Surrogate-model predictions

ML-predicted r2SCAN+rVV10 run on Pm-3m SrTl(100) on I-42d CuInSe2(101) (remark: this method failed a lab check: work of separation) finished: work of separation = 1.73 J m-2
ML-predicted r2SCAN+rVV10 run on Er(0001)/NiSi(111) interface finished: work of separation = 3.89 J m-2
ML-predicted r2SCAN+rVV10 run on Ag(100)/ScRh3(100) interface finished: work of separation = 3.02 J m-2
ML-predicted r2SCAN+rVV10 run on TaN(10-10) [P-6m2]/YPO4(100) interface (remark: this method failed a lab check: work of separation) finished: work of separation = 0.63 J m-2
ML-predicted r2SCAN+rVV10 run on Cr5B3(001)/Mo3Ge(100) interface finished: work of separation = 5.26 J m-2
ML-predicted r2SCAN+rVV10 run on MgAl2O4(100)/KF(100) interface finished: work of separation = 0.9 J m-2
ML-predicted r2SCAN+rVV10 run on Pa-3 CuS2(100) on I4/mmm Ba2SnO4(001) (remark: this method failed a lab check: work of separation) finished: work of separation = 0.48 J m-2
ML-predicted r2SCAN+rVV10 run on SmSI(0001)/K2Se(111) interface finished: work of separation = 0.21 J m-2
ML-predicted r2SCAN+rVV10 run on monoclinic HfZrO4(001) [ferroelectric hafnia (100)]/HfO2(010) [Pbca] interface finished: work of separation = 3.78 J m-2
ML-predicted r2SCAN+rVV10 run on HgIn(10-14)/Bi2Ir2O7(111) interface finished: work of separation = 1.55 J m-2
ML-predicted r2SCAN+rVV10 run on CoSi(110)/PdHg(101) interface finished: work of separation = 2.3 J m-2
ML-predicted r2SCAN+rVV10 run on hexagonal La(0001)/NaNO3(0001) interface (remark: this method failed a lab check: work of separation) finished: work of separation = 3.52 J m-2
ML-predicted r2SCAN+rVV10 run on Ni3P(110)/KZnF3(100) interface (remark: this method failed a lab check: work of separation) finished: work of separation = 0.79 J m-2
ML-predicted r2SCAN+rVV10 run on body-centered cubic W(100)/Bi2Te3(0001) interface (remark: this method failed a lab check: work of separation) finished: work of separation = 2.16 J m-2
ML-predicted r2SCAN+rVV10 run on ZrB2(10-11)/CrSi2(10-10) interface (remark: this method failed a lab check: work of separation) finished: work of separation = 4.11 J m-2
ML-predicted r2SCAN+rVV10 run on Cmmm Nb5B6(010) on R-3m NaScO2(0001) (remark: this method failed a lab check: work of separation) finished: work of separation = 0.48 J m-2
ML-predicted r2SCAN+rVV10 run on BaNbO3(100)/ZrSi(111) interface finished: work of separation = 1.85 J m-2
ML-predicted r2SCAN+rVV10 run on SrSn(001)/Cu2CdGeS4(010) interface (remark: this method failed a lab check: work of separation) finished: work of separation = 0.85 J m-2
ML-predicted r2SCAN+rVV10 run on P21212 Pd7Se4(010) on P42/mnm RuIn3(101) (remark: this method failed a lab check: work of separation) finished: work of separation = 2.47 J m-2
ML-predicted r2SCAN+rVV10 run on Ru(0001)/Pd3Sn(100) interface finished: work of separation = 4.05 J m-2
ML-predicted r2SCAN+rVV10 run on MgAg(100)/Ni2Si(100) interface finished: work of separation = 3.01 J m-2
ML-predicted r2SCAN+rVV10 run on Pm-3m Ni3Ge(111) on R-3c InF3(01-12) (remark: this method failed a lab check: work of separation) finished: work of separation = 0.73 J m-2
ML-predicted r2SCAN+rVV10 run on CuAu(110)/RuGa2(001) interface (remark: this method failed a lab check: work of separation) finished: work of separation = 2.92 J m-2
ML-predicted r2SCAN+rVV10 run on Mo3Ga(111)/Os(10-10) interface finished: work of separation = 5.35 J m-2
ML-predicted r2SCAN+rVV10 run on V(100)/KO(010) interface (remark: this method failed a lab check: work of separation) finished: work of separation = 0.54 J m-2
ML-predicted r2SCAN+rVV10 run on HfS2(0001)/AlN(0001)A interface finished: work of separation = 1.25 J m-2
ML-predicted r2SCAN+rVV10 run on V3S(101)/body-centered cubic W(110) interface finished: work of separation = 4.57 J m-2
ML-predicted r2SCAN+rVV10 run on Ag3Sn(100)/V2C(010) interface finished: work of separation = 2.5 J m-2
ML-predicted r2SCAN+rVV10 run on P-6m2 TaN(10-10) on Pm-3m ZrIr3(111) finished: work of separation = 2.65 J m-2
ML-predicted r2SCAN+rVV10 run on YbHg(111)/Sc3InN(110) interface finished: work of separation = 1.9 J m-2
ML-predicted r2SCAN+rVV10 run on Pb(111) on Ni2Si(100) (Co2Si structure) (remark: this method has passed no lab check, and failed one on pairs that react) finished: work of separation = 1.85 J m-2
ML-predicted r2SCAN+rVV10 run on Ni3C(10-14)/SmRh(110) interface finished: work of separation = 3.38 J m-2